(010)-oriented Hf2ZrO6 surface in Pca2_1, #29, from the bulk band edges; ML-HSE06 hybrid DFT; E_vac − E_VBM 8.64 eV
(31-1)-oriented K2Ce2CoO6 surface in C2/m, #12, from the bulk band edges; ML-r²SCAN+U; E_vac − E_VBM 4.37 eV
(010)-oriented Zn3AlAsSe3 surface in C222_1, #20, from the bulk band edges; ML-r2SCAN meta-GGA; E_vac − E_VBM 5.70 eV
(01-12)-oriented Al3Bi2Te2S4 surface in R3m, #160, from the bulk band edges; ML-r2SCAN meta-GGA; E_vac − E_VBM 4.94 eV
(001)-oriented Fr3MgH5 surface in I4/mcm, #140, from the bulk band edges; ML-HSE06 hybrid DFT; E_vac − E_VBM 3.60 eV
FeGeF7 in Pnna, (101) surface, from the bulk band edges; ML-HSE06 hybrid DFT; E_vac − E_VBM 11.91 eV
(012)-oriented SrIn2AsP surface in P2_1/m, #11, from the bulk band edges; ML-r²SCAN+rVV10; E_vac − E_VBM 3.85 eV
MgAg2SiO4 in I222, (011) surface, from the bulk band edges; ML-r²SCAN+rVV10; E_vac − E_VBM 5.28 eV
(010)-oriented CaAl4O7 surface in Pmn2_1, #31, from the bulk band edges; ML-HSE06 hybrid DFT; E_vac − E_VBM 8.40 eV
(100)-oriented Al2SnTe surface in I-42d, #122, from the bulk band edges; ML-r²SCAN+rVV10; E_vac − E_VBM 4.97 eV
SO2 in P42/mbc, (201) surface, from the bulk band edges; ML-HSE06 hybrid DFT; E_vac − E_VBM 8.80 eV
CuSc2TeO6 in P-1, (1-10) surface, from the bulk band edges; ML-HSE06 hybrid DFT; E_vac − E_VBM 6.04 eV
(010)-oriented CaSeO3 surface in Pbca, #61, from the bulk band edges; ML-HSE06 hybrid DFT; E_vac − E_VBM 7.45 eV
(110)-oriented Ho2GeO5 surface in P2_1/c, #14, from the bulk band edges; ML-r2SCAN meta-GGA (remark: 4f levels left out); E_vac − E_VBM 7.03 eV
(100)-oriented Tl2TiO3 surface in C2/m, #12, from the bulk band edges; ML-HSE06 hybrid DFT; E_vac − E_VBM 5.16 eV
MgHfTeO6 in P42nm, (110) surface, from the bulk band edges; ML-r²SCAN+U; E_vac − E_VBM 8.17 eV
(331)-oriented HfO2 surface in Fm-3m, #225, from the bulk band edges; ML-r2SCAN meta-GGA; E_vac − E_VBM 6.21 eV
(011)-oriented ordered In1.5Ga0.5O3 surface in Pmm2, #25, from the bulk band edges; ML-r2SCAN meta-GGA; E_vac − E_VBM 6.74 eV
(14-50)-oriented SrLa2ZrO6 surface in R-3, #148, from the bulk band edges; ML-HSE06 hybrid DFT; E_vac − E_VBM 5.96 eV
(11-2)-oriented C3H6N7LiO2 surface in C2/c, #15, from the bulk band edges; ML-HSE06 hybrid DFT; E_vac − E_VBM 7.41 eV
(110)-oriented TiSiO4 surface in F-43m, #216, from the bulk band edges; ML-HSE06 hybrid DFT; E_vac − E_VBM 10.06 eV
(010)-oriented Sr2MgGa2Ni2MoO11 surface in P2_1/m, #11, from the bulk band edges; ML-r²SCAN+U; E_vac − E_VBM 6.06 eV
(211)-oriented Ni2W(CN)8 surface in I4/mcm, #140, from the bulk band edges; ML-HSE06 hybrid DFT; E_vac − E_VBM 6.34 eV
(010)-oriented RbSbS2 surface in C2/c, #15, from the bulk band edges; ML-HSE06 hybrid DFT; E_vac − E_VBM 4.52 eV